At the ML model of a calculation of effective masses (r2SCAN on HSE06+D3's structure, without spin-orbit coupling) level, monoclinic Ga$_2$Se$_5$ [C2/c, monoclinic] shows an avg. m$_h$* of 1.3 mₑ.
According to ML-r2SCAN, triclinic Be$_3$Ag$_6$Ge$_5$Pt$_2$S$_{14}$ [P$\bar{1}$, triclinic] has an effective mass of holes of 1.4 mₑ.
According to ML-r2SCAN+rVV10, monoclinic K$_2$YNp$_2$S$_6$ [C2/m, monoclinic] has an effective mass of holes of 7 mₑ.
According to ML-r2SCAN, triclinic NaSr$_2$AsF$_{10}$ [P1, triclinic] has an effective mass of holes of 12 mₑ.
According to ML-r2SCAN, hexagonal Ba$_9$Ge$_3$N$_{10}$ [P6$_3$/m, hexagonal] has an effective mass of holes of 2.6 mₑ.
At the ML-r2SCAN level, orthorhombic ZnAl$_5$O$_7$F$_3$ [Cmc2$_1$, orthorhombic] shows an effective mass of holes of 5 mₑ.
At the ML-r2SCAN+rVV10, averaged at 300 K level, monoclinic SrLaZnRuO$_6$ [Pc, monoclinic] shows an avg. m$_h$* of 5 mₑ.
At the ML-r2SCAN level, orthorhombic Sr$_2$InAlS$_5$ [Cmc2$_1$, orthorhombic] shows an effective mass of holes of 2.0 mₑ.
At the ML-r2SCAN level, KCd(CO3)F [P-3m1] shows an effective mass of holes of 3 mₑ.
According to ML-r2SCAN+rVV10, tetragonal Ag$_2$Cd$_7$S$_8$ [P$\bar{4}$m2, tetragonal] has an effective mass of holes of 1.0 mₑ.
At the ML-r2SCAN+rVV10 level, triclinic CdC$_2$O$_2$N$_2$H$_6$I$_2$ [P$\bar{1}$, triclinic] shows an effective mass of holes of 2.0 mₑ.
At the ML-r2SCAN+rVV10 level, orthorhombic Rb$_2$SnAs$_2$ [Ibam, orthorhombic] shows an effective mass of holes of 1.3 mₑ.